Rough figures, taken from calculations and perturbed at random.

Modelling interstitial nickel (Ni_{i}) diffusion in AlN (q = +2, unpaired electrons: 2) with approximate r²SCAN, one finds that the three-dimensional diffusion barrier (upper limit) is about 2.2 eV.
The approximate r²SCAN Em in the (0 1 0) plane (upper bound) for vacancy-mediated titanium diffusion on the hafnium sublattice in HfO2 (Pca21, polar orthorhombic, q = -4) is 2.85 eV.
The approximate r²SCAN data give the three-dimensional diffusion barrier (upper limit) for C migration by the vacancy mechanism in Si2N2O (Cmc21, orthorhombic, on N's site, paired with a vacancy of N, charge 0) as about 7.6 eV.
Note on interstitial helium (He_{i}) diffusion in NiSi (Pnma, orthorhombic): Em in the (1 0 0) plane (upper bound) with approximate r²SCAN is 1.08 eV.
If you need the three-dimensional diffusion barrier (upper limit) for interstitial indium (In_{i}) diffusion in ZnO (q = +3) (remark: r2SCAN's barrier changed by +0.34 eV from the smaller supercell to the larger, so it may not be converged in the cell's size), approximate r²SCAN gives about 1.86 eV.
Approximate r²SCAN | interstitial gallium (Ga_{i}) diffusion in SnO2 (P42/mnm, rutile, q = +3) | three-dimensional diffusion barrier (upper limit) | about 1.7 eV
Estimated three-dimensional diffusion barrier (upper limit) for interstitial tantalum (Ta_{i}) diffusion in ordered In0.5Ga0.5As (P-4m2, ordered zinc-blende, q = +2, unpaired electrons: 1) (remark: The search reached its limit of time before it had tried every likely hop, so a lower path is likelier than usual) (approximate r²SCAN): 0.77 eV.
Estimated three-dimensional diffusion barrier (upper limit) for interstitial fluorine (F_{i}) diffusion in GeO2 (P42/mnm, rutile, q = -1) (approximate r²SCAN): 1.4 eV.
With exchange and correlation described by approximate r²SCAN, the three-dimensional diffusion barrier (upper limit) for interstitial copper (Cu_{i}) diffusion in ZrO2 (P21/c, monoclinic, q = +1) is about 2.3 eV.
We consider vacancy-mediated tantalum diffusion on the titanium sublattice in TiO2 (P42/mnm, rutile, q = -3), for which the approximate r²SCAN three-dimensional diffusion barrier (upper limit) is about 2.49 eV.
Evaluating the three-dimensional diffusion barrier (upper limit) for interstitial boron (B_{i}) diffusion in TiO2 (P42/mnm, rutile, q = +3) with approximate r²SCAN gives 2.1 eV.
The approximate r²SCAN data give the Em in the (2 0 -1) plane (upper bound) for interstitial lanthanum (La_{i}) diffusion in Al2O3 (C2/m, θ-phase, q = +3) as 2.73 eV.
Here the Em in the (0 1 0) plane (upper bound) for interstitial germanium (Ge_{i}) diffusion in ordered Hf0.5Zr0.5O2 (Pc, ordered ferroelectric, q = 0) is given by approximate r²SCAN as about 1.5 eV.
The entry for Cr migration by the vacancy mechanism in NiSi (Pnma, orthorhombic, on Ni's site, paired with a vacancy of Ni) records the approximate r²SCAN three-dimensional diffusion barrier (upper limit) as about 2.53 eV.
The table lists the approximate r²SCAN three-dimensional diffusion barrier (upper limit) for Zr migration by the vacancy mechanism in TiO2 (P42/mnm, rutile, on Ti's site, paired with a vacancy of Ti, charge -4) as about 2.93 eV.
